Estimated by a model fitted to DFT

formula  theory  remark  work of separation [J/m²]
P63mc BeO(10-10)/Pna21 CdP2(100) junction  ML-estimated r²SCAN+rVV10  -  0.5
P4/mbm Hf3Si2(111) on I4/m Zr5Te4(110)  ML-estimated r²SCAN+rVV10  -  2
Cmcm CrB(010)/Fd-3m Ti2C(100) junction  ML-estimated r²SCAN+rVV10  -  4.1
Ni(111)/rock salt-structured MgO(001)  ML-estimated r²SCAN+rVV10  this method failed a lab check: a work of adhesion's change between two substrates  1.1
P63/mmc Be(0001)/C2/m PaOBr3(10-1) junction  ML-estimated r²SCAN+rVV10  this method failed a lab check: work of separation  0.2
P63/mmc RhTe(10-11)/Pnma BaSi2O5(100) junction  ML-estimated r²SCAN+rVV10  this method failed a lab check: work of separation  0.5
P63/mcm Mn5Ge3(10-10)/Pm-3n Cr3Si(110) junction  ML-estimated r²SCAN+rVV10  -  4.3
F-43m GaP(100)/Fm-3m BaTe(100) junction  ML-estimated r²SCAN+rVV10  -  0.6
Fm-3m ThGe(100) on P6422 TaSi2(0001)  ML-estimated r²SCAN+rVV10  -  2.8
P63/mmc MoS2(0001)/R-3m MgB9N(0001) junction  ML-estimated r²SCAN+rVV10  -  0.7
Pnma Co2Si(001)/P63/mmc Zr2InN(0001) junction  ML-estimated r²SCAN+rVV10  -  4.4
Pm-3m LuMg(110)/Fddd TiSi2(010) junction  ML-estimated r²SCAN+rVV10  -  2.6